Output of a DFT surrogate for possibly hypothetical materials

With ML-DFT-r2SCAN, we obtain for orthorhombic La2O14Pr4SrTi2 in Pnma, No. 62 a density of states effective mass of holes of 7 m0.
Calculations on tetragonal Bi2O7Sr2 in I4/m, No. 87 with ML-DFT-r2SCAN yield a density of states effective mass of holes of 10 m0.
Calculations on nitromagnesite (Mg(NO3)2·6H2O) with ML-r2SCAN+rVV10 yield a density of states effective mass of holes of 16 m0.
Calculations on triclinic Ag3KS4Ti in P-1, No. 2 with ML-DFT-r2SCAN yield a density of states effective mass of holes of 1.9 m0.
With ML-DFT-r2SCAN, we obtain for monoclinic AcCeLa2O8 in P2/m, No. 10 a density of states effective mass of holes of 3.6 m0.
Calculations on orthorhombic Cl4SrZn in Cmc21, No. 36 with ML-DFT-r2SCAN yield a density of states effective mass of holes of 5 m0.
With ML-DFT-r2SCAN, we obtain for orthorhombic Ca3In2P4 in Pnnm, No. 58 a density of states effective mass of holes of 0.6 m0.
With ML-DFT-r2SCAN, we obtain for Rb2KOsO4 in I4/mmm a density of states effective mass of holes of 19 m0.
Calculations on hexagonal AgS7SnY3 in P63, No. 173 with ML-DFT-r2SCAN yield a density of states effective mass of holes of 2.3 m0.
Calculations on C10H4Fe2O7Se in P3m1 with ML-r2SCAN+rVV10 yield a density of states effective mass of holes of 22 m0.
Calculations on monoclinic Na3SSe2 in P21, No. 4 with ML-r2SCAN+rVV10 yield a density of states effective mass of holes of 3.2 m0.
Calculations on trigonal AgBr6KZr in P-31c, No. 163 with ML-r2SCAN+rVV10 yield a density of states effective mass of holes of 16 m0.